Estimated by a model fitted to DFT

* cubic LaS(100) grown on tetragonal AuI(001): surrogate r2SCAN+rVV10 (remark: this method failed a lab check: work of separation) interfacial work of separation 0.69 J/m^2
* Pnnm PtGe2(110) on Cmcm InVO4(010): surrogate r2SCAN+rVV10 (remark: this method failed a lab check: work of separation) interfacial work of separation 1.03 J/m^2
* F-43m CdTe(110) on R-3 ScCl3(0001): surrogate r2SCAN+rVV10 interfacial work of separation 0.14 J/m^2
* delafossite PtCoO2(01-12) grown on orthorhombic Ba2ZnAs2(110): surrogate r2SCAN+rVV10 (remark: this method failed a lab check: work of separation) interfacial work of separation 1.14 J/m^2
* cubic LaRh2(111) grown on matlockite-type CaHBr(001): surrogate r2SCAN+rVV10 (remark: this method failed a lab check: work of separation) interfacial work of separation 0.51 J/m^2
* cubic ZrB12(110) grown on inverse perovskite Ti3InN(110): surrogate r2SCAN+rVV10 interfacial work of separation 5.59 J/m^2
* P-3m1 CaZn2P2(0001) on P-3m1 MgO2H2(0001): surrogate r2SCAN+rVV10 interfacial work of separation 0.33 J/m^2
* fluorite-type DyH2(111) grown on hexagonal ZnO(0001)A: surrogate r2SCAN+rVV10 (remark: this method failed a lab check: work of separation) interfacial work of separation 2.8 J/m^2
* cubic PdCu3(110) grown on cubic Laves phase LuIr2(111): surrogate r2SCAN+rVV10 interfacial work of separation 3.62 J/m^2
* cubic FeS2(100) grown on tetragonal BaMoO4(001): surrogate r2SCAN+rVV10 interfacial work of separation 1.22 J/m^2
* film of Au(111) on wurtzite-structured BeO(10−10): surrogate r2SCAN+rVV10 (remark: this method failed a lab check: a work of adhesion's change between two substrates) interfacial work of separation 0.58 J/m^2
* hexagonal WB2(0001) grown on cubic Laves phase YPt2(110): surrogate r2SCAN+rVV10 interfacial work of separation 4.38 J/m^2
* orthorhombic BiTaO4(010) grown on rhombohedral AlF3(0001): surrogate r2SCAN+rVV10 interfacial work of separation 0.54 J/m^2
* cubic LaSb(100) grown on cubic SrPd2(111): surrogate r2SCAN+rVV10 interfacial work of separation 1.45 J/m^2
* rhombohedral BaTiF6(11-20) grown on cubic SnTe(100): surrogate r2SCAN+rVV10 interfacial work of separation 0.21 J/m^2
* Fm-3m Al(111) on P6/mmm BaAg5(0001): surrogate r2SCAN+rVV10 interfacial work of separation 1.88 J/m^2
* orthorhombic TiSi(110) grown on rhombohedral As(0001): surrogate r2SCAN+rVV10 interfacial work of separation 0.98 J/m^2
* P4/mcc TaTe4(100) on Pm-3m ScPt(110): surrogate r2SCAN+rVV10 interfacial work of separation 1.22 J/m^2
* tetragonal Zr3Te(110) grown on cubic Si(100): surrogate r2SCAN+rVV10 (remark: this method failed a lab check: work of separation) interfacial work of separation 4.12 J/m^2
* orthorhombic SrHfO3(001) grown on cubic PbTiO3(110): surrogate r2SCAN+rVV10 interfacial work of separation 2.93 J/m^2
* cubic La(111) grown on A15 Nb3Au(111): surrogate r2SCAN+rVV10 interfacial work of separation 2.97 J/m^2
* monoclinic HgCdO2(11-1) grown on orthorhombic Ag3AsS4(110): surrogate r2SCAN+rVV10 interfacial work of separation 0.53 J/m^2
* hexagonal Ru(10-11) grown on tetragonal CoSn2(100): surrogate r2SCAN+rVV10 interfacial work of separation 2.82 J/m^2
* Im-3m Ta(100) on I41md NbP(001): surrogate r2SCAN+rVV10 interfacial work of separation 6.38 J/m^2